Read every value below as a machine-learned estimate of what the stated method would give, not as a calculation or measurement. Some random noise has been added.

Using estimated HSE06 hybrid DFT, we find that the pair binding energy (neutral defects, energy cost of separating the pair) for the (W_Si–B_Si) defect complex in zincblende Si₀.₅Ge₀.₅ (ordered arrangement of the alloy atoms) is about 0.1 eV.
The estimated HSE06 hybrid DFT result for the binding energy (positive if they attract) (between neutral defects) of the Au–Sb complex (Au_Ge–Sb_Si) in zincblende SiGe (F-43m, cubic, an ordered alloy) is about 1.2 eV.
When diamond cubic Si (Fd-3m) containing interstitial Ti attached to the P4V complex (remark: all defects neutral) is treated with estimated HSE06 hybrid DFT, the interstitial trapping energy is about 2.2 eV.
For the Ru(i)–Sc(Si) center in zinc blende SiGe (an ordered alloy), the E_b (energy released on pairing) for neutral pair from neutral constituents expected from estimated HSE06 hybrid DFT is 1.99 eV.
If you need the binding energy (positive if they attract) (between neutral defects) for the complex formed by an interstitial nickel atom and germanium-site fluorine in zinc-blende GeSi (F-43m, #216, long-range-ordered alloy), estimated HSE06 hybrid DFT gives 2.5 eV.
Property: E<sub>b</sub> for neutral pair from neutral constituents (energy released on pairing); system: Pt on Ge's site next to interstitial N in diamond-cubic Ge (Fd-3m); estimated HSE06 hybrid DFT value: 1.3 eV.
Going by estimated HSE06 hybrid DFT, the binding energy for neutral pair from neutral constituents (positive = bound) for the Co-Pd pair ($\mathrm{Co_{i}}$–$\mathrm{Pd_{Ge}}$) in Ge (germanium) should be about 1.4 eV.
The value we adopt for the estimated HSE06 hybrid DFT binding energy E_b (neutral pair from neutral constituents, positive if bound) of a Br–Mg defect pair (BrGe–MgSi) in zinc-blende SiGe (ordered alloy) is about 2.9 eV.
Checked the estimated HSE06 hybrid DFT binding energy of the complex for neutral pair from neutral constituents (positive = bound) for a complex of substitutional Be and a C interstitial in Si (elemental silicon) and got about 2.40 eV.
The estimated HSE06 hybrid DFT functional places the total binding energy (energy released on assembling the neutral cluster from isolated neutral defects) for a single BSV defect in diamond-cubic germanium (Fd-3m) at 2.5 eV.
The table lists the estimated HSE06 hybrid DFT interstitial trapping energy (energy before capture minus energy after, neutral charge states throughout) for the Al_i defect trapped by the PV complex in diamond cubic Si (Fd-3m) as about 6.2 eV.
Property: E_b (energy cost of separating the pair) for neutral pair from neutral constituents; system: a cobalt–tantalum defect pair (CoSi–TaGe) in zinc-blende SiGe (#216, chemically ordered alloy); estimated HSE06 hybrid DFT value: about 2.25 eV.
Note that the estimated HSE06 hybrid DFT binding energy Eb (neutral pair from neutral constituents, energy released on pairing) for the complex formed by Al replacing Ge and vanadium replacing Ge in zinc-blende Si0.5Ge0.5 (F-43m, an ordered alloy) is 1.4 eV.
